Output of a DFT surrogate for materials that may not exist.

compound  space group  case  method  remark  result
VNi2Ir  P4/mmm  -  ML-r2SCAN meta-GGA  -  bulk elastic modulus 265 GPa
ScLiGe  Pnma  -  ML-r2SCAN meta-GGA  -  Drude plasma energy ħΩ_p 0.82 eV
BaBeS2(110) surface  I-42d  from the bulk band edges  ML-HSE06 hybrid DFT  -  ionization potential (IP) 5.12 eV
amorphous SiO2/HfO2 with an oxide layer of 75% Sn and 25% Nd  -  -  ML-r2SCAN meta-GGA  a learned potential made the glass; this method failed a lab check; the HfO2 is largely crystalline  ΔVth -0.168 V
BaCd2GeS4  P3121  cadmium-on-germanium antisite defect  ML-HSE06 hybrid DFT  further charges may be stable  E(0/−) - E_VBM 1.85 eV
glassy Hf0.65Zr0.35OxNy (N/(N+O) = 0.27)  -  -  ML-r2SCAN+rVV10  a learned potential made the glass  volumetric mass density 8.36 g cm⁻³
MgY/InAs (001) stack  -  -  ML-r2SCAN with HSE06 band edges  this method failed a lab check  electron injection barrier -0.65 eV
RbAgSe4  P212121  nitrogen replacing selenium, in the growth that favours it most  ML-r2SCAN+rVV10 with HSE06 band edges  further charges may be stable  defect formation enthalpy with the Fermi energy at midgap 3.33 eV
SbTeCl  P63mc  -  ML-r2SCAN+rVV10  -  shear modulus of elasticity 12.8 GPa
glassy SiO2-ZnO (32 mol% ZnO, balance SiO2)  -  -  ML-r2SCAN with HSE06's shift  a learned potential made the glass; this method failed a lab check  estimated band gap energy by the Tauc method 4.66 eV
Li2WO4  Fd-3m  neutral O vacancy, O-rich  ML-r2SCANh  -  energy of formation 5.54 eV
β-Al1.5Ga0.5O3/β-Al1.25Ga0.75O3 on β-Ga2O3(001)  -  -  an ML model of a dielectric-dependent hybrid+SOC  this method failed a lab check  CBO (β-Al1.25Ga0.75O3 relative to β-Al1.5Ga0.5O3) -0.17 eV